Approximate values from a learned model for known or invented materials:

According to ML-DFT-r2SCAN, Zn3Ga2Se6 (R3) has a high-frequency dielectric constant ε∞ of 6.56.

According to ML-DFT-r2SCAN, a neutral vacant Ir site (VIr) in bismuth iridate (Fd-3m) (in the iridium-rich limit) has an energy of formation of 2.80 eV.

According to ML-DFT-r2SCAN, the (01-18) surface of lead(II) carbonate (R3m) (from the bulk band edges) has an IP of 6.37 eV.

According to ML-DD-RSH-CAM, F vacancy in Ta2CdPbO6F2 (P-1) (remark: further charges may be stable) has a (0/+) defect level above the top of the valence band of 5.06 eV.

According to ML-r2SCAN+rVV10, amorphous W10Si30As60 (at.%) (remark: a learned potential made the glass) has a formation energy of -0.02 eV per atom.

At the ML-DFT-HSE06 level, the (0 0 1) surface of Li5GaS4 (P-42m) (from the bulk band edges) shows an IP of 5.41 eV.

According to ML-r2SCAN with HSE06's shift, amorphous (CaO)0.718(Bi2O3)0.173(Ga2O3)0.109 (remark: a learned potential made the glass; this method failed a lab check) has a predicted Tauc gap of 3.38 eV.

At the ML-DFT-r2SCAN level, Ta2B on Ga2AsSb(001) shows an interface energy of 1.30 J m⁻².